Surrogate-model predictions

[ML-predicted hybrid DFT (HSE06)] 3C-SiC, barium–antimony defect pair (BaC–SbC) (remark: shallow levels aren't counted): charge-state transition level (+/0) referenced to the VBM = 1.55 eV
[ML-estimated hybrid DFT (HSE06)] beta-Ga₂O₃, selenium–vacancy defect pair (SeO–VGa) (remark: shallow levels aren't counted): charge-state transition level (4+/3+) referenced to the VBM = 1.12 eV
[surrogate hybrid DFT (HSE06)] zinc-blende AlAs (F-43m), niobium–tantalum defect pair (NbAl–TaAl) (remark: shallow levels aren't counted): charge-state transition level (0/-) referenced to the VBM = 2.03 eV
[estimated hybrid DFT (HSE06)] ZrHfO₄ (Pc), phosphorus–scandium defect pair (PHf–ScHf), compositionally ordered alloy (remark: shallow levels aren't counted): charge-state transition level (2-/4-) referenced to the VBM = 5.09 eV
[surrogate hybrid DFT (HSE06)] diamond cubic Si (Fd-3m), copper–nitrogen defect pair (Cuᵢ–Nᵢ) (remark: shallow levels aren't counted): charge-state transition level (+/0) referenced to the VBM = 0.14 eV
[ML-estimated hybrid DFT (HSE06)] zinc-blende GaAs (F-43m), gallium–magnesium defect pair (GaAs–MgGa) (remark: shallow levels aren't counted): charge-state transition level (0/-) referenced to the VBM = 0.54 eV
[ML-estimated hybrid DFT (HSE06)] 2H-MoS2 (P63/mmc), Na on Mo's site next to Ta on Mo's site (remark: shallow levels aren't counted): charge-state transition level (-/2-) referenced to the VBM = 0.47 eV
[estimated hybrid DFT (HSE06)] ceria (CeO₂) (Fm-3m), iron–lithium defect pair (Feᵢ–Liᵢ) (remark: shallow levels aren't counted): charge-state transition level (3+/2+) referenced to the VBM = 2.24 eV
[ML-predicted hybrid DFT (HSE06)] α-Al₂O₃, iron–hafnium defect pair (FeAl–HfAl) (remark: shallow levels aren't counted): charge-state transition level (+/0) referenced to the VBM = 3.43 eV
[ML-predicted hybrid DFT (HSE06)] monoclinic HfO₂ (P2₁/c), yttrium–nitrogen defect pair (Y_Hf–Nᵢ) (remark: shallow levels aren't counted): charge-state transition level (+/0) referenced to the VBM = 2.21 eV
[ML-predicted hybrid DFT (HSE06)] wurtzite AlN (P6₃mc), manganese–phosphorus defect pair (MnAl–PAl) (remark: shallow levels aren't counted): charge-state transition level (2+/+) referenced to the VBM = 1.21 eV
[ML-hybrid DFT (HSE06)] h-BN (P6₃/mmc), defect pair of a boron-on-nitrogen antisite and an interstitial vanadium atom (remark: shallow levels aren't counted): charge-state transition level (2+/+) referenced to the VBM = 0.66 eV
[estimated hybrid DFT (HSE06)] rutile SnO₂ (P4₂/mnm), copper–potassium defect pair (Cu_Sn–Kᵢ) (remark: shallow levels aren't counted): charge-state transition level (-/2-) referenced to the VBM = 1.71 eV
[ML-estimated hybrid DFT (HSE06)] low quartz (SiO₂), arsenic–copper defect pair (As_Si–Cuᵢ) (remark: shallow levels aren't counted): charge-state transition level (3+/2+) referenced to the VBM = 0.39 eV
[surrogate hybrid DFT (HSE06)] rutile (TiO₂), lanthanum–phosphorus defect pair (LaTi–PO) (remark: shallow levels aren't counted): charge-state transition level (0/2-) referenced to the VBM = 2.26 eV
[surrogate hybrid DFT (HSE06)] m-ZrO₂, indium–titanium defect pair (InZr–TiZr) (remark: shallow levels aren't counted): charge-state transition level (0/-) referenced to the VBM = 0.67 eV